# Predictions of a model fitted to DFT (not simulated directly)

crystal  method  remark  DC dielectric constant
amorphous In41Ni34Sn25 oxide  ML-r2SCAN meta-GGA  a learned potential made the glass  15.2